Properties predicted by machine learning for materials that may not exist (not simulated directly)

We ran ML-HSE on the (100) RuAsP3 surface (P1, No. 1) (from the bulk band edges) and found that its IP is 5.59 eV.

When V_In in ordered In0.75Ga1.25O3 (Ia-3d, No. 230) (in the growth regime where the defect forms most readily) is calculated with ML-r²SCAN with HSE06 band edges (remark: further charges may be stable), the formation energy ΔE_f with the Fermi level at the center of the bandgap is 5.11 eV.

We ran ML-r²SCAN+rVV10 on amorphous Al4Se91S5 (remark: a learned potential made the glass) and found that its mass per unit volume is 4.03 g cm⁻³.

We ran ML-r²SCAN+rVV10 with HSE06 band edges on monolayer PbI2 on Ni(100) (remark: this method failed a lab check) and found that its electron barrier height is 1.00 eV.

When amorphous Si28Se72 is calculated with an ML model of a learned potential, the density (d) is 3.16 g cm⁻³.

We ran ML-r²SCAN+rVV10 on the (001) surface of Zr3Se (Cmcm) and found that its work function φ is 3.72 eV.

We ran ML-r²SCAN+rVV10 on the CuZn(110)–ML MoS2 interface and found that its unrelaxed work of adhesion is 0.66 J/m².

We ran ML-r²SCAN on the (001) Ni4Ta3 surface (Immm, No. 71) and found that its r²SCAN adsorption energy of O is -2.04 eV.

We ran ML-r²SCAN on TiCa2Te4 (P4122, No. 91) and found that its isotopically pure average lattice thermal conductivity at room temperature (r2SCAN, BTE) is 1.23 W m⁻¹ K⁻¹.

We ran ML-r²SCAN+U on V4Rb3O12 (C2, No. 5) and found that its formation enthalpy is -2.31 eV atom⁻¹.

When Ca2TiO4 (Pnma) is calculated with ML-DD-r²SCANH with spin-orbit coupling, the estimated E_gap is 7.47 eV.

We ran ML-HSE06 + SOC on an InGaSb (12.5% In)/AlAs heterostructure, strained to InP (001) (remark: this method failed a lab check) and found that its conduction band lineup (AlAs measured from In0.125Ga0.875Sb) is -0.20 eV.